| Formula | Method | Remark | Interface separation energy [J m-2] |
|---|---|---|---|
| β-MoTe2 (001)/tetragonal CdZnTe2 (100) [zincblende (110)] stack | ML-r²SCAN+rVV10 | this method failed a lab check | 0.20 |
| cubic GaN (110)/tetragonal Ta2Ni (211) stack, fit 4 | ML-r²SCAN+rVV10 | this method failed a lab check | 3.82 |
| cubic SrS (100)/cubic Ir (111) stack | ML-r²SCAN+rVV10 | this method failed a lab check | 1.40 |
| orthorhombic Cu3Sn (100)/tetragonal CdZnTe2 (001) [zincblende (100)] stack | ML-r²SCAN+rVV10 | this method failed a lab check | 0.70 |
| cubic TlBr (110)/monoclinic Zn2V2O7 (021) stack | ML-r²SCAN+rVV10 | this method failed a lab check | 0.45 |
| orthorhombic TiSi (001)/orthorhombic V3B4 (112) stack | ML-r²SCAN+rVV10 | this method failed a lab check | 3.45 |
| R-3c PrAlO3(0001) on P42/mnm TiO2(100), fit 3 | ML-r²SCAN+rVV10 | this method failed a lab check | 1.55 |
| hexagonal NiAs (10-11)/cubic C (111) stack, fit 2 | ML-r²SCAN+rVV10 | this method failed a lab check | 3.95 |